| Formula | Space group | Case | Theory | Remark | Result |
|---|---|---|---|---|---|
| Fm3̄m TiC(100) on F4̄3m ZnTe(100) | - | - | ML-r2SCAN+rVV10 | this method failed a lab check | ideal work of separation 0.74 J m-2 |
| CsPuH2Br8 | P-1 | - | ML-r2SCAN+rVV10 | - | electron band mass 16.9 m₀ |
| orthorhombic K₂HfSeS₂(110) surface | No. 63 | - | ML-r2SCAN+rVV10 | - | surface energy σ 0.37 J m-2 |
| amorphous Si₀.₈Al₀.₂O₁.₆₃N₀.₁₈–GaN interface | - | - | ML-r2SCAN with hybrid band edges | a learned potential made the glass; this method failed a lab check | conduction band offset (CBO, Si₀.₈Al₀.₂O₁.₆₃N₀.₁₈ relative to GaN) 3.79 eV |
| (La₂O₃)₀.₈₀₂(ZrO₂)₀.₁₉₈ glass | - | - | ML-r2SCAN+rVV10 | a learned potential made the glass | density 6.14 g/cc |
| cubic Zn₁₅SnSe₁₆ | No. 217 | Hᵢ defect | an ML model of the study of a defect (r2SCAN, against HSE06's band edges, with one trapped carrier's self-interaction removed) | further charges may be stable | mid-gap defect formation energy in the most favourable chemical-potential limit 1.62 eV |
| tetragonal BaCaZnN₂ | No. 107 | - | ML-r²SCAN | - | G 30.3 GPa |
| rhombohedral InNbF₆ | No. 166 | V_Nb× defect, Nb-rich | ML-r²SCAN | - | formation energy 13.54 eV |
| monoclinic La₃AlAs₄P₁₆ | No. 8 | at 300 K | ML-r²SCAN | - | kL (no isotope scattering) 2.94 W/m·K |
| C15H11N3O6 | P-1 | - | ML-HSE06 | - | predicted E_gap 2.86 eV |
| monoclinic Sr₂₃MgNb₄O₃₂ | No. 8 | - | ML-r²SCAN | - | electron band mass 2.65 m₀ |
| rhombohedral Cu₈Se₃(011̄5) surface | No. 166 | - | ML-r²SCAN | - | work function Φ 4.69 eV |